compound, functional, remark, average bond distance [Å]
amorphous S45Zn35Ga20 oxide, ML-r2SCAN+rVV10, a learned potential made the glass, 1.796
melt-quenched amorphous 44.9Ta2O5·29WO3·26.1GeO2, ML-r2SCAN+rVV10, a learned potential made the glass, 1.903
melt-quenched amorphous In7Ge47Te17Se29, ML-r2SCAN+rVV10, a learned potential made the glass, 2.602
melt-quenched amorphous Ge24Sb10P66, ML-r2SCAN+rVV10, a learned potential made the glass, 2.365
melt-quenched amorphous 49.3Ta2O5·38.8TiO2·11.9SrO, ML-r2SCAN+rVV10, a learned potential made the glass, 2.025
melt-quenched amorphous As21Te79, ML-r2SCAN+rVV10, a learned potential made the glass, 2.751
a-Ni48W16B36, ML-DFT (r2SCAN), a learned potential made the glass, 2.373
amorphous Sb54Ge14Se32, ML-r2SCAN+rVV10, a learned potential made the glass, 2.715
melt-quenched amorphous 60TiO2·17.6La2O3·22.4HfO2, ML-r2SCAN+rVV10, a learned potential made the glass, 2.181
melt-quenched amorphous 57B2O3·43Ta2O5, ML-r2SCAN+rVV10, a learned potential made the glass, 1.724
melt-quenched amorphous O (3.639 g/cm3), ML-r2SCAN+rVV10, a learned potential made the glass, 1.689
amorphous La80B20 oxide, ML-r2SCAN+rVV10, a learned potential made the glass, 2.372
amorphous Al39B33Sr28 oxide, ML-r2SCAN+rVV10, a learned potential made the glass, 2.047
melt-quenched amorphous Si25As43Se32, ML-r2SCAN+rVV10, a learned potential made the glass, 2.385
melt-quenched amorphous 37.7Ta2O5·46.2GeO2·10.8Y2O3·5.4La2O3, ML-r2SCAN+rVV10, a learned potential made the glass, 2.034
melt-quenched amorphous Mo5B9P86, ML-DFT (r2SCAN), a learned potential made the glass, 2.277
melt-quenched amorphous 53HfO2·28TiO2·19BaO, ML-r2SCAN+rVV10, a learned potential made the glass, 2.239
amorphous Ta68Bi25Ti7 oxide, ML-r2SCAN+rVV10, a learned potential made the glass, 2.059
melt-quenched amorphous 75GeO2·25TiO2, ML-r2SCAN+rVV10, a learned potential made the glass, 1.777
melt-quenched amorphous Ge32Sb8Se60, ML-r2SCAN+rVV10, a learned potential made the glass, 2.450
melt-quenched amorphous Ga52Si18S30, ML-r2SCAN+rVV10, a learned potential made the glass, 2.399
amorphous Al55Ba33Te12 oxide, ML-r2SCAN+rVV10, a learned potential made the glass, 2.271
amorphous Si78La17Ni5 oxynitride with 7% N, ML-r2SCAN+rVV10, a learned potential made the glass, 1.878
amorphous Fe65Hf11Co18Ta6, ML-DFT (r2SCAN), a learned potential made the glass, 2.659